Machine-learning estimates, not calculations

surrogate r²SCAN+rVV10 gives the calcite-type magnesium carbonate (101̄4)/yttrium(0001) interface (remark: this method failed a lab check: a work of adhesion's change between two substrates) a work of separation of 0.8 J/m².
surrogate r²SCAN+rVV10 predicts that chromium aluminum carbide (0001) (P6₃/mmc) on top of ferric oxide (0001) (R3̄c) (remark: this method failed a lab check: work of separation) has a work of separation of 3.4 J/m².
surrogate r²SCAN+rVV10 gives Pm-3m FeCo(110) on Pm-3m SrZrO3(100) (remark: this method failed a lab check: work of separation) a work of separation of 1.4 J/m².
surrogate r²SCAN+rVV10 predicts that VRh₃(110) (Pm3̄m) on top of diiron boride (001) (I4/mcm) has a work of separation of 5.3 J/m².
surrogate r²SCAN+rVV10 gives the δ-MoN-type molybdenum mononitride (0001)/ruthenium aluminide (110) interface (remark: this method has passed no lab check, and failed one on pairs that react) a work of separation of 3.5 J/m².
surrogate r²SCAN+rVV10 predicts that YPt₂(110) (Fd3̄m) on top of LaMg₃(100) (Fm3̄m) has a work of separation of 3.1 J/m².
surrogate r²SCAN+rVV10 gives dimolybdenum carbide (101) (Pbcn) on top of mercuric fluoride (111) (Fm3̄m) (remark: this method failed a lab check: work of separation) a work of separation of 3.8 J/m².
surrogate r²SCAN+rVV10 gives titanium monosilicide (001) (Pnma) on top of molybdenum ditelluride (001) (P2₁/m) a work of separation of 1.2 J/m².
surrogate r²SCAN+rVV10 gives Au(001) on Al2SiO5(001) (andalusite structure) (remark: this method failed a lab check: a work of adhesion's change between two substrates) a work of separation of 0.7 J/m².
surrogate r²SCAN+rVV10 predicts that ditantalum silicide (112) (I4/mcm) on top of ZrIr₃(111) (Pm3̄m) has a work of separation of 5 J/m².
surrogate r²SCAN+rVV10 gives R-3c Ti2O3(0001) on R3m ZrCl2(0001) (remark: this method failed a lab check: work of separation) a work of separation of 0.5 J/m².
surrogate r²SCAN+rVV10 predicts that cadmium germanium arsenide (110) (I4̄2d) on top of calcium selenide (100) (Fm3̄m) has a work of separation of 0.5 J/m².
surrogate r²SCAN+rVV10 gives Ta₂Ni(110) (I4/mcm) on top of cesium oxide (0001) (R3̄m) (remark: this method failed a lab check: work of separation) a work of separation of 0.6 J/m².
surrogate r²SCAN+rVV10 gives niobium nitride (100) (Fm3̄m) on top of rubidium iodide (100) (Fm3̄m) (remark: this method failed a lab check: work of separation) a work of separation of 0.4 J/m².
surrogate r²SCAN+rVV10 gives Nb₂AlC(0001) (P6₃/mmc) on top of Nb₃Pt(110) (Pm3̄n) a work of separation of 5.1 J/m².
surrogate r²SCAN+rVV10 predicts that Pnma IrGe(001) on Fm-3m Fe3Al(100) has a work of separation of 3.7 J/m².